Estimates, from a fitted model

Columns: ML-estimated volume per atom [Å³]; ML-estimated energy of formation [eV per atom]; ML-estimated tensile modulus [GPa]; ML-estimated Debye temperature [kelvins]; ML-estimated bulk modulus [GPa]
Sr3YIr2O9 = 13.48 -2.39 128 356 153
La2SmO3 (space group C2/c) = 16.91 -3.15 156 346 118
C4Cl2H10Se2Zn = 13.05 -0.23 14.5 208 11.0
HReS4 = 20.6 -0.29 25.8 192 16.6
BO20BrF14 = 13.72 -0.64 13.5 195 9.5
FFeGa2O4 = 10.75 -2.17 193 537 161
K4I2SO4 = 25.1 -1.87 22.3 182 19.3
Ba4GaAl10H7O24 = 11.65 -2.86 113 456 81
AgS2TaO7 = 13.73 -1.70 71 307 39.0
Ca(AsF6)F = 14.43 -2.92 33.2 273 19.8
YB3.95Al0.05 (space group P4/mbm) = 10.17 -0.58 321 839 180
B3Ir7 = 11.92 -0.17 277 295 338
BaPb2Sr2O6F2 = 15.79 -2.40 107 315 92
VAgRuO5 = 12.37 -1.52 80 317 88
CaNdCo2O6 (space group P-1) = 10.64 -2.30 196 480 157
Ba17Tb16Zn8Pt4O57 = 14.80 -2.96 148 357 131